Estimated by a model fitted to DFT

crystal & functional & remark & result \\
\hline
P4/mbm Hf3Ge2(100) on R-3m LiPb(10-11) & estimated r²SCAN+rVV10 & - & work of separation per unit area 2.12 J/m2 \\
Pt(111) deposited on CoSi(110) & estimated r²SCAN+rVV10 & this method has passed no lab check, and failed one on pairs that react & interface separation energy 3.97 J/m2 \\
orthorhombic Hf3AlN(021)/hexagonal NbN(10-10) interface & estimated r²SCAN+rVV10 & - & work of separation per unit area 3.95 J/m2 \\
cubic CoGa(110)/CaCu5-type ThIr5(11-21) interface & estimated r²SCAN+rVV10 & - & work of separation per unit area 3.8 J/m2 \\
Fm-3m PrH2(111) on P-6m2 WC(10-10) & estimated r²SCAN+rVV10 & - & work of separation per unit area 2.97 J/m2 \\
NaCl-type GdSb(100)/tetragonal Mo2N(001) interface & estimated r²SCAN+rVV10 & - & work of separation per unit area 2.75 J/m2 \\
cubic Mo3Ge(111)/cubic TiW(111) [bcc (111)] interface & estimated r²SCAN+rVV10 & - & work of separation per unit area 4.71 J/m2 \\
tetragonal Co2B(110)/inverse perovskite Ti3InN(100) interface & estimated r²SCAN+rVV10 & - & work of separation per unit area 4.47 J/m2 \\
monoclinic Ga2O3(100)/orthorhombic KAuO2(010) interface & estimated r²SCAN+rVV10 & - & work of separation per unit area 0.37 J/m2 \\
cubic RbCl(100)/cubic CsF(100) interface & estimated r²SCAN+rVV10 & - & work of separation per unit area 0.2 J/m2 \\
cubic Co2MnGa(110)/tetragonal AgGaS2(101) interface & estimated r²SCAN+rVV10 & this method failed a lab check: work of separation & work of separation per unit area 1.72 J/m2 \\
fcc Cu(110)/cubic ErNiSb(110) interface & estimated r²SCAN+rVV10 & this method failed a lab check: work of separation & work of separation per unit area 2.66 J/m2 \\
I41/amd YPO4(110) on Pnnm OsSb2(010) & estimated r²SCAN+rVV10 & - & work of separation per unit area 0.33 J/m2 \\
MgCu2-type YPt2(110)/cubic V3Ge(110) interface & estimated r²SCAN+rVV10 & - & work of separation per unit area 4.6 J/m2 \\
cubic NiMnSb(111)/fcc Cu(100) interface & estimated r²SCAN+rVV10 & - & work of separation per unit area 2.82 J/m2 \\
hexagonal LaGa2(0001)/cubic BAs(111)B interface & estimated r²SCAN+rVV10 & this method failed a lab check: work of separation & work of separation per unit area 2.43 J/m2 \\